Estimated by a model fitted to DFT

| compound | symmetry | system | functional | remark | result |
|---|---|---|---|---|---|
| low quartz (SiO2) | - | Cd substitutional on Si neighboring a C substitutional on Si | ML-estimated HSE | - | binding energy Eb for n-type limit, EF = Ec (positive = bound) 0.56 eV |
| Te1 Zn1 | F-43m, no. 216 | interstitial Br (Br(i)) diffusion, zinc-blende, q = +3 | surrogate HSE | - | migration barrier 1.09 eV |
| monoclinic HfO2 | - | N at an interstitial site neighboring a P substitutional on O | ML-predicted HSE | - | binding energy Eb for P(O)^{5+} + N(i)^{+} -> (P(O)–N(i))^{6+} (positive = bound) 1.29 eV |
| WS2 | P63/mmc | Ca migration by the interstitial mechanism, bulk 2H, charge +2 | ML-estimated r²SCAN | - | migration barrier 1.41 eV |
| 2H-MoS2 | P63/mmc, no. 194 | Y substitutional on Mo neighboring a P substitutional on S | estimated HSE | shallow levels aren't counted | (-/2-) charge transition level above the VBM 0.67 eV |
| monoclinic ZrO2 | P21/c | Sc on Zr's site next to interstitial Cr | surrogate HSE | shallow levels aren't counted | (3+/2+) charge transition level above the VBM 0.22 eV |
| B1 N1 | F-43m, no. 216 | Cl at an interstitial site neighboring a S substitutional on N | estimated HSE | shallow levels aren't counted | (2+/+) charge transition level above the VBM 2.71 eV |
| zinc-blende Si0.5Ge0.5 | F-43m, no. 216 | Na substitutional on Si neighboring a Bi substitutional on Ge, an ordered alloy | ML-HSE | shallow levels aren't counted | acceptor ionization energy (0/-) 0.47 eV |
| zinc-blende ZnS | F-43m | Mg on Zn's site next to Te on S's site | surrogate HSE | - | binding energy Eb for Mg(Zn)^{0} + Te(S)^{+} -> (Mg(Zn)–Te(S))^{+} (positive = bound) 0.09 eV |
| InGaZnO4 | P2/m | Hf on In's site next to Ta on Ga's site, an ordered alloy | ML-estimated HSE | - | binding energy Eb for Hf(In)^{+} + Ta(Ga)^{2+} -> (Hf(In)–Ta(Ga))^{3+} (positive = bound) -0.3 eV |
| B4 ZnO | - | vacant Zn site neighboring a Ca substitutional on Zn | ML-estimated HSE | shallow levels aren't counted | (-/2-) charge transition level above the VBM 1.2 eV |
| cubic InP | F-43m, no. 216 | Sb substitutional on In neighboring a Be substitutional on In | surrogate HSE | - | binding energy Eb for neutral pair from neutral constituents (positive = bound) 1.69 eV |
| Mg1 O1 | Fm-3m, no. 225 | interstitial Cr (Cr(i)) diffusion, rock-salt, q = 0 | ML-estimated HSE | - | migration barrier 0.42 eV |
| As1 B1 | F-43m, no. 216 | interstitial Nb (Nb(i)) diffusion, zinc-blende, q = +2 | estimated r²SCAN | - | migration barrier 2.94 eV |
| Be1 O1 | P63mc, no. 186 | interstitial Sb (Sb(i)) diffusion, wurtzite, q = +3 | estimated r²SCAN | - | migration barrier 2.65 eV |
| rhombohedral LaAlO3 | - | H at an interstitial site neighboring an In substitutional on Al | estimated HSE | - | binding energy Eb for EF = Ev + Eg/2 (positive = bound) 0.12 eV |
| 4H-SiC | P63mc | F on C's site next to O on Si's site | ML-predicted HSE | shallow levels aren't counted | (+/0) charge transition level above the VBM 2.28 eV |
| rutile GeO2 | - | Zr substitutional on Ge neighboring a Hf substitutional on Ge | ML-predicted HSE | - | binding energy Eb for Hf(Ge)^{0} + Zr(Ge)^{0} -> (Hf(Ge)–Zr(Ge))^{0} (positive = bound) 0.1 eV |
| diamond cubic Si | Fd-3m | Ge on Si's site next to a vacancy of Si | ML-predicted HSE | - | binding energy Eb for neutral pair from neutral constituents (positive = bound) 0.43 eV |
| α-Al2O3 | R-3c | vacancy of Al next to interstitial O | ML-predicted HSE | shallow levels aren't counted | acceptor ionization energy (0/-) 1.45 eV |
| β-Ga2O3 | - | Fe at an interstitial site neighboring a C substitutional on O | ML-predicted HSE | - | binding energy Eb for EF = Ev + Eg/2 (positive = bound) -0.04 eV |
| HfSiO4 | I41/amd | B on Hf's site next to La on Si's site | ML-predicted HSE | - | binding energy Eb for B(Hf)^{0} + La(Si)^{+} -> (B(Hf)–La(Si))^{+} (positive = bound) 2.47 eV |
| cubic diamond (C) | - | H at an interstitial site neighboring substitutional Cd | surrogate HSE | - | binding energy Eb for Cd(C)^{0} + H(i)^{+} -> (Cd(C)–H(i))^{+} (positive = bound) 2.76 eV |
| β-Si3N4 | P63/m, no. 176 | Ti substitutional on Si neighboring a S substitutional on N | estimated HSE | shallow levels aren't counted | acceptor ionization energy (0/-) 4.41 eV |
| wurtzite AlN | - | Sb substitutional on Al neighboring a Ga substitutional on Al | surrogate HSE | - | binding energy Eb for neutral pair from neutral constituents (positive = bound) 0.06 eV |
| HfZrO4 | Pc | Hf on O's site next to interstitial O, an ordered alloy | ML-HSE | - | binding energy Eb for neutral pair from neutral constituents (positive = bound) 5.2 eV |
| zinc-blende AlAs | F-43m, no. 216 | Mg substitutional on Al neighboring a Be substitutional on Al | surrogate HSE | - | binding energy Eb for Be(Al)^{-} + Mg(Al)^{-} -> (Be(Al)–Mg(Al))^{2-} (positive = bound) -0.35 eV |
| tetragonal rutile SnO2 | - | Nb substitutional on Sn neighboring a Be substitutional on Sn | ML-HSE | shallow levels aren't counted | (2+/+) charge transition level above the VBM 0.14 eV |
| zircon (ZrSiO4) | - | Sc substitutional on Zr neighboring a Ge substitutional on Si | ML-predicted HSE | shallow levels aren't counted | acceptor ionization energy (0/-) 0.58 eV |
| bixbyite In2O3 | Ia-3 | As on O's site next to Hf on In's site | surrogate HSE | - | binding energy Eb for neutral pair from neutral constituents (positive = bound) 1.08 eV |
| antiferrodistortive SrTiO3 | - | C at an interstitial site neighboring a C substitutional on Sr | ML-estimated HSE | shallow levels aren't counted | (2+/+) charge transition level above the VBM 2.6 eV |
| Cu2 O1 | Pn-3m, no. 224 | interstitial La (La(i)) diffusion, cuprite, q = +3 | ML-estimated HSE | - | migration barrier 0.86 eV |